ML estimates for possibly hypothetical materials (not simulated directly)

| crystal | space group | case | functional | remark | result |
|---|---|---|---|---|---|
| ZnS (zinc sulfide) | F-43m, #216 | S vacancy diffusion, ion charge: -2, path: the easiest | ML-HSE06 on a learned potential's paths | - | migration barrier 1.79 eV |
| film of NiAl(110) on Pd-terminated delafossite-type PdCoO2(0001) | - | - | ML-r2SCAN+rVV10 | this method failed a lab check | work of separation 4.77 J/m² |
| V3BPd5W3Br3 | P4mm, #99 | - | ML-HSE06 | - | estimated band gap 0.00 eV |
| La2TiO5 | P21/c | (010) surface | ML-r²SCAN | - | ionization energy 6.06 eV |
| Mg7Al16CdO32 | Fd-3m | (100) surface | an ML model of the study of adsorption in HSE06 (starting from r2SCAN's structures) | - | adsorption energy of F by HSE06 0.57 eV |
| TiK4Cs2Si7O19 | P-1, #2 | - | ML-r²SCAN | - | hole mass 18.6 m_e |
| Al0.69Y0.18Mg0.13O0.99N0.3 glass | - | - | ML-r2SCAN+rVV10 | a learned potential made the glass | formation energy -2.83 eV/atom |
| GaInMnCa2Te2As2 | C2, #5 | - | ML-r2SCAN+rVV10 | - | estimated band gap 1.07 eV |
| GaCd2AgTe4 | Cm, #8 | (010) facet | ML-r²SCAN | - | ionization energy 5.29 eV |
| hexagonal Co(10-10) on ScPO4(100) | - | - | ML-r2SCAN+rVV10 with HSE06 band edges | this method failed a lab check | electron barrier 2.13 eV |
| GeO2 | Pmc21 | (010) surface, from the bulk band edges | ML-r2SCAN+rVV10 | - | ionization energy 9.44 eV |
| Al3La4O10 | Cmce, #64 | La_Al–Al_La double antisite, charge: 0 | ML-r2SCAN+U | - | energy to exchange two nearby atoms 4.94 eV |
| Cr3Ca5O13 | P1, #1 | - | ML-r²SCAN | - | mean linear thermal expansion at 300 K 10.8 ppm/K |
| Hf3TeSe5 | P31m, #157 | (11-22) facet, from the bulk band edges | ML-HSE06 | - | ionization energy 5.55 eV |
| CdH4Sb2O8 | Amm2 | - | ML-GW (G0W0@r2SCAN) | - | estimated band gap 4.42 eV |
| Hf2GeO6 | C2/c | - | ML-r²SCAN | - | electronic permittivity 4.11 |
| Co4Cs7Se8 | C2/c, #15 | at 300 kelvin | ML-r2SCAN+rVV10 | - | isotopically pure lattice thermal conductivity 0.40 W/(m K) |
| ThTlLiTe3 | Cmcm, #63 | - | ML-r2SCAN+rVV10 | without LO-TO splitting | top optical phonon 295 cm-1 |
| Fd-3m Ca2Nb2O7(110) on R-3c AlF3(10-14) | - | - | ML-r2SCAN+rVV10 | this method failed a lab check | work of separation 1.08 J/m² |
| Ba2MgWO6(100) on top of GaSb(110) | - | - | ML-r2SCAN+rVV10 | this method failed a lab check | work of separation 0.56 J/m² |
| Bi6GeTe10 | R-3m, #166 | - | ML-r2SCAN+rVV10 | - | hole mass 0.293 m_e |
| K2Zn2InGaCu2S7 | C2/m | - | ML-r²SCAN | - | electronic permittivity by r2SCAN 5.56 |
| CdTe | P6422 | In on Cd's site | ML-HSE06 | further charges may be stable | transition level above valence band (+1/0) 0.92 eV |
| NbCu2SiAgSe5 | R3c, #161 | - | ML-r2SCAN+rVV10 | - | mean lattice thermal conductivity with one isotope of each element at 300 K by the Boltzmann equation in r2SCAN 1.33 W/(m K) |
| As19Te45Se36 glass (at.%) | - | - | ML-r2SCAN+rVV10 | a learned potential made the glass | density 5.10 g/cm³ |
| Ga2CuAsSe2 | I-4m2, #119 | F atom occupying a Se lattice site (F_Se) | ML-DD-RSH-CAM | further charges may be stable | transition level above valence band (0/-1) 1.13 eV |
| junction between GaAs and Al0.5In0.5As on a (110) GaSb substrate | - | - | ML-HSE06 with spin–orbit coupling | this method failed a lab check | hole barrier from the first layer into the second 0.41 eV |
| CdNaCsTe2 | Cccm, #66 | - | ML-r2SCAN+rVV10 | - | estimated band gap 2.16 eV |
| junction between Zn0.5625Hg0.4375S and Ga0.75Al0.25Sb on a (001) GaSb substrate | - | - | ML-HSE06 with spin–orbit coupling | this method failed a lab check | hole barrier from the first layer into the second -1.09 eV |
| Ge17Si28Sb22Se33 glass (at.%) | - | - | ML-r2SCAN with HSE06's shift | a learned potential made the glass; this method failed a lab check | estimated Tauc gap 0.81 eV |
| amorphous Si69Ta24Sc7 oxide | - | - | an ML model of a learned potential | - | density 3.44 g/cm³ |
| 4H-SiC(000-1) with a HfZn2 overlayer | - | - | ML-r²SCAN | - | interface energy 0.99 J/m² |